Surrogate-model predictions

estimated HSE06 gives the Cl-on-N substitution immediately neighbouring the B-on-N substitution in hexagonal BN a binding energy for B_N(-2) + Cl_N(0) → B_N–Cl_N(-2) of 1.29 eV. ML-HSE06 predicts that a complex of Cl replacing an O atom and a V_O vacancy in anatase (TiO2) (remark: shallow levels aren't counted) has a +5/+3 charge-state transition energy above the VBM of 1 eV. estimated HSE06 gives the Cu_La-Na_La complex in rhombohedral perovskite LaAlO3 (remark: shallow levels aren't counted) an energy of the 0/-1 transition above the valence band top of 0.59 eV. estimated HSE06 predicts that the nearest-neighbour pair of a single O vacancy and Mo on the Ga sublattice in β-Ga2O3 (remark: shallow levels aren't counted) has a +3/+2 ionization level above the VBM of 2.23 eV. ML-estimated HSE06 gives a lutetium atom occupying a magnesium site beside substitutional beryllium on the magnesium sublattice in rock-salt MgO (remark: shallow levels aren't counted) a +2/+1 transition level relative to the CBM (downward) of 6.49 eV. surrogate HSE06 predicts that a single Li interstitial paired with O at a site normally held by C at nearest-neighbour distance in diamond has a reaction energy gain for O_C(-1) + Li_i(0) → O_C–Li_i(-1) of 5.31 eV. ML-r2SCAN predicts that the +1 state of H_int in In2O3 (Ia-3) (bixbyite) has a migration energy of 0.87 eV. surrogate HSE06 predicts that Mn on Ga's site next to interstitial H in zinc-blende GaAs has a binding energy (positive if they attract) (Mn_Ga(0) + H_i(+1) → Mn_Ga–H_i(+1)) of 0.55 eV. estimated HSE06 predicts that F occupying one O site immediately neighbouring C substituting for O in cubic Sc2O3 (Ia-3) (remark: shallow levels aren't counted) has a transition level above valence band (+5/+3) of 2.5 eV. ML-estimated HSE06 gives interstitial K next to interstitial O in low quartz (SiO2) (remark: shallow levels aren't counted) a 0/-1 transition level relative to the CBM (downward) of 4.53 eV. estimated HSE06 gives fluorine replacing a silicon atom paired with magnesium substituting for carbon in 4H-SiC a binding energy for F_Si(+1) + Mg_C(-2) → F_Si–Mg_C(-1) of 4.4 eV. estimated HSE06 gives the complex formed by As on a lattice site and interstitial vanadium in diamond cubic silicon (No. 227) an association energy for neutral defects (positive means attraction) of 0.49 eV. ML-estimated HSE06 predicts that the N interstitial immediately neighbouring substitutional Fe on the Ti site in tetragonal SrTiO3 has a binding energy (Fermi level at the conduction band's bottom) of -0.11 eV. estimated HSE06 gives a nearest-neighbor pair of a lithium atom at an interstitial site and manganese in place of one aluminum atom in wurtzite AlN a fixed-charge binding energy (q = +2) of -0.36 eV. ML-estimated HSE06 gives substitutional C on the Hf site next to a single H interstitial in HfZrO4 (Pc) (an ordered alloy) a pair binding energy (C_Hf(-4) + H_i(-1) → C_Hf–H_i(-5)) of 1.38 eV. ML-r2SCAN gives diffusing Au interstitials with charge -1 in fluorite CaF2 an energy barrier for diffusion (excluding formation) of 1.19 eV. ML-HSE06 predicts that the nearest-neighbour pair of an extra Co atom between lattice sites and Be at a site normally held by Hf in HfO2 (Pca21) has a defect-pair binding energy for Be_Hf(-2) + Co_i(+3) → Be_Hf–Co_i(+1) of 3.08 eV. ML-HSE06 gives In substituting for Zn next to a single Zn interstitial in B4 ZnO a binding energy of the neutral pair of -0.5 eV. ML-HSE06 gives the first-neighbour pair formed by the B-on-Si substitution and a single W atom replacing Si in zircon-type HfSiO4 a binding energy (positive if they attract) (B_Si(-1) + W_Si(0) → B_Si–W_Si(-1)) of 0.11 eV. surrogate HSE06 predicts that Mo occupying one Ge site with the Fe_Ge substitutional defect as its nearest neighbour in diamond-cubic Ge (Fd-3m) has a binding energy of the +1 complex of 0.36 eV. surrogate HSE06 predicts that the +1 state of interstitial Pt in quartz-type GeO2 has a migration enthalpy of 0.72 eV. surrogate HSE06 gives In on Al's site next to Sr on Al's site in zinc-blende AlAs (remark: shallow levels aren't counted) a (0/-1) level measured from the valence band maximum of 0.53 eV. ML-r2SCAN predicts that interstitially diffusing Cu in the +2 charge state in Al2O3 (C2/m) (θ-phase) has a rate-limiting migration barrier of 0.49 eV. ML-r2SCAN gives the +1 state of Fe in interstitial configuration in ZnSe (zinc-blende) a hopping barrier for long-range diffusion of 0.37 eV.